Surrogate-model predictions

ML-estimated r2SCAN+rVV10 gives hexagonal Hf (0001)/cubic Ti3AlN (111) an interface separation energy of 4.19 J/m2.
ML-estimated r2SCAN+rVV10 predicts that hexagonal ZrNi3 (0001)/TiO2 (101) [P42/mnm] (remark: this method failed a lab check: work of separation) has an interface separation energy of 2.27 J/m2.
ML-estimated r2SCAN+rVV10 predicts that P4/mbm Nb3Si2(100) on Pm-3m TbMg(110) has an interface separation energy of 2.62 J/m2.
ML-estimated r2SCAN+rVV10 gives cubic HoTl (110)/tetragonal CoPt (001) an interface separation energy of 3.76 J/m2.
ML-estimated r2SCAN+rVV10 predicts that Fm-3m Pb(100) on Pnnm FeP2(101) (remark: this method failed a lab check: work of separation) has an interface separation energy of 1.32 J/m2.
ML-estimated r2SCAN+rVV10 predicts that cubic HoAs (100)/cubic C (100) (remark: this method failed a lab check: work of separation) has an interface separation energy of 2.35 J/m2.
ML-estimated r2SCAN+rVV10 predicts that a Co (0001)/ZnF2 (100) (rutile type) stack (remark: this method has passed no lab check, and failed one on pairs that react) has a work of interfacial separation per unit area of 0.62 J/m2.
ML-estimated r2SCAN+rVV10 gives cubic MgAu (100)/cubic TbTe (100) an interface separation energy of 1.26 J/m2.
ML-estimated r2SCAN+rVV10 gives Fm-3m Cu(111) on P-421m BaTe3(100) (remark: this method failed a lab check: work of separation) an interface separation energy of 1.34 J/m2.
ML-estimated r2SCAN+rVV10 gives cubic Ni (110)/orthorhombic PrScO3 (100) (remark: this method failed a lab check: work of separation) an interface separation energy of 1.92 J/m2.
ML-estimated r2SCAN+rVV10 predicts that Fddd TiSi2(111) on I4/mmm Sr2TiO4(001) (remark: this method failed a lab check: work of separation) has an interface separation energy of 1.22 J/m2.
ML-estimated r2SCAN+rVV10 gives cubic Yb (111)/orthorhombic CoGe2 (111) an interface separation energy of 2.33 J/m2.
ML-estimated r2SCAN+rVV10 predicts that cubic BP (100)/cubic SrTiO3 (100) has an interface separation energy of 2.46 J/m2.
ML-estimated r2SCAN+rVV10 predicts that orthorhombic IrGe (001)/hexagonal MoSe2 (0001) (remark: this method failed a lab check: work of separation) has an interface separation energy of 0.56 J/m2.
ML-estimated r2SCAN+rVV10 predicts that P63/mmc Zr(10-11) on R-3m PtCoO2(11-20) has an interface separation energy of 4.98 J/m2.
ML-estimated r2SCAN+rVV10 predicts that P-3m1 SiTe2(01-11) on P63/mmc Hf(10-11) has an interface separation energy of 2.86 J/m2.
ML-estimated r2SCAN+rVV10 gives I4/mmm Bi2O2Se(101) on P21/m PbTi3O7(001) an interface separation energy of 1.15 J/m2.
ML-estimated r2SCAN+rVV10 predicts that Pm-3m ScAl3(110) on Pca21 CoAsS(010) (remark: this method failed a lab check: work of separation) has an interface separation energy of 2.16 J/m2.
ML-estimated r2SCAN+rVV10 gives W (100) [Pm-3n]/tetragonal TaO2 (110) an interface separation energy of 2.67 J/m2.
ML-estimated r2SCAN+rVV10 predicts that P63/mmc Ho(0001) on Pnma Nb2C(100) has an interface separation energy of 3.77 J/m2.
ML-estimated r2SCAN+rVV10 predicts that cubic GaAs (110)/orthorhombic Cs2Se3 (010) has an interface separation energy of 0.25 J/m2.
ML-estimated r2SCAN+rVV10 predicts that Fm-3m HfB12(110) on Pm-3m TbZn(110) has an interface separation energy of 3.78 J/m2.
ML-estimated r2SCAN+rVV10 gives tetragonal La2O2Te (101)/monoclinic LaNbO4 (110) an interface separation energy of 1.06 J/m2.
ML-estimated r2SCAN+rVV10 gives orthorhombic InBr (010)/monoclinic La2SiO5 (010) an interface separation energy of 0.58 J/m2.